Ca3Y3MgSe8 (#166) | ML-r²SCAN+rVV10 | enthalpy of formation -2.13 eV per atom
single-layer SnSe/Nb(110) | ML-r²SCAN+rVV10 with HSE06 band edges (remark: this method failed a lab check) | n-type barrier height 0.73 eV
Zn4Fe3Co2CuPd2 (#99) | ML-r2SCAN | enthalpy of formation -0.15 eV per atom
crystalline W3Pd on amorphous HfO2 with 7 O/nm² between them | ML-r2SCAN (remark: a learned potential made the glass; this method failed a lab check) | Φm,eff 4.78 eV
Rh5Co6Zn (#71) | ML-r2SCAN | predicted band gap Eg 0.00 eV
Cu(AsO3)2(0 0 1) surface (#88) | ML-r²SCAN+U+rVV10 | valence band maximum below the vacuum level 8.39 eV
CrBSe2Te (#160) | ML-HSE06+D3 | predicted band gap Eg 0.78 eV
Ir(110)/K2S(111) | ML-r²SCAN+rVV10 with HSE06 band edges (remark: this method failed a lab check) | n-type barrier height 0.43 eV
Ti3Co2Zn (#123) | ML-r2SCAN | shear modulus 75 GPa
B13H14Cl2N2Zn(1 1 0) surface (#11), from the bulk band edges | ML-HSE06 | valence band maximum below the vacuum level 7.49 eV
Mn3Rh4Cu(1 1 0) surface (#47) | ML-RPBE | RPBE adsorption energy of H -0.49 eV
Ca3LaGaIr3 (#12) | ML-r2SCAN | ħω_p 2.50 eV
Ba6Ag8Pd2Rh16Pb(0 0 1) surface (#10) | ML-r2SCAN | r2SCAN-calculated hydrogen adsorption energy ΔE_H -0.41 eV
Al0.8125Ga0.1875As/GaAs on GaSb(001) | ML-HSE06 + spin-orbit coupling (remark: this method failed a lab check) | VBM of Al0.8125Ga0.1875As relative to GaAs -0.43 eV
V(110)/MgWO4(−111) (wolframite type) stack | ML-r²SCAN+rVV10 with HSE06 band edges | n-type barrier height 0.72 eV
amorphous Hf50Al50 oxynitride with 19% N | ML-r²SCAN+rVV10 (remark: a learned potential made the glass) | density (d) 6.98 g/cc